Estimates, from a fitted model

# ML-estimated fundamental gap [electronvolts]; ML-estimated volume per atom V₀ [Å³]; ML-estimated thermal conductivity [W/(m K)]; ML-estimated formation enthalpy per atom [eV/atom]; ML-estimated linear thermal expansion coefficient [×10⁻⁶ K⁻¹]
Cs$_{2}$LiBiBr$_{0.21}$I$_{5.79}$: 1.90 43.2 0.224 -1.14 37.5
HoCsTe$_{3}$Hg: 1.71 36.5 0.51 -1.11 21.5
CaBiAsO$_{2}$F$_{4}$: 4.06 14.81 0.85 -2.55 19.1
barium ytterbium samarium selenide BaYb$_{1.3}$Sm$_{0.7}$Se$_{4}$ [Pnma, no. 62]: 1.74 28.1 0.97 -2.14 12.7
Sr2Ca0.98La0.02MoO6: 2.72 13.83 2.43 -2.92 11.0
CeZn$_{3}$Sb$_{2.31}$P$_{0.69}$: 0.23 24.2 1.62 -0.54 13.0
rubidium potassium telluride Rb$_{1.9}$K$_{0.1}$Te: 2.80 49.3 1.20 -1.19 32.8
Bi$_{2}$Se$_{2.95}$Te$_{0.05}$: 0.38 28.5 1.05 -0.28 14.7
LaAlOSe2: 2.61 20.9 1.79 -2.32 12.7
KTbHgWSe$_{5}$: 1.73 27.9 0.60 -1.01 17.9
AsBaSe$_{3}$: 1.76 29.3 0.69 -1.08 17.8
RbH$_{2}$(ClO$_{3}$)$_{3}$: 7.87 14.56 1.15 -0.50 49.6
Mg$_{0.044}$Ti$_{0.0044}$Hf$_{0.0396}$Al$_{0.912}$N: 5.49 10.76 14.5 -1.62 4.1
LiMgP$_{0.86}$V$_{0.14}$O$_{4}$: 4.15 10.26 3.64 -2.82 10.5
zinc mercury selenide Zn$_{0.67}$Hg$_{0.33}$Se: 1.22 24.3 1.29 -0.63 6.8
S$_{2}$SiH$_{4}$O$_{10}$: 7.96 10.32 1.77 -1.62 24.2
CoS$_{2}$O$_{5}$: 3.74 13.72 2.80 -1.31 16.7
rubidium sodium aluminum iodide Rb$_{2}$NaAlI$_{6}$ [Fm-3m, no. 225]: 3.54 41.3 0.371 -1.36 40.0
calcium cadmium oxide Ca$_{0.95}$Cd$_{0.05}$O: 6.30 13.88 10.9 -3.19 13.0
rubidium potassium aluminum fluoride Rb$_{2}$KAl$_{3}$F$_{12}$: 10.86 13.88 2.32 -3.69 18.9
magnesium aluminum gallium oxide MgAlGaO$_{4}$ [Fd-3m, no. 227]: 6.40 9.72 10.7 -2.99 7.1
Sr$_{3}$BiP$_{2.85}$As$_{0.15}$O$_{12}$: 4.00 13.85 1.44 -2.79 11.9
WS$_{1.8}$O$_{0.2}$: 2.00 17.62 42.7 -0.92 7.4
titanium selenide Ti$_{2}$Se$_{5}$ [Pbcn, no. 60]: 0.22 21.4 1.59 -1.08 17.0
barium cerium copper selenide BaCeCuSe$_{3}$: 1.71 27.0 0.98 -1.81 13.7
Sc$_{4}$PdS$_{4}$O$_{12}$: 2.64 14.05 3.70 -2.39 9.0
aluminum gallium oxide Al$_{0.08}$Ga$_{1.92}$O$_{3}$: 5.04 10.43 8.4 -2.31 6.5
As$_{7.98}$P$_{0.02}$S$_{8.1}$: 2.39 25.3 1.78 -0.16 34.1
Zn3O4: 2.96 11.28 8.6 -1.50 8.6
potassium indium tin selenide K$_{3}$In$_{3}$Sn$_{7}$Se$_{20}$: 1.79 29.6 0.78 -0.64 15.8
rubidium calcium bromide RbCaBr$_{3}$ [Pnma, no. 62]: 6.40 34.8 0.76 -2.29 34.9
Na$_{2}$Be$_{4}$B$_{3.8}$Ga$_{0.2}$O$_{11}$: 6.16 9.89 3.40 -2.76 16.1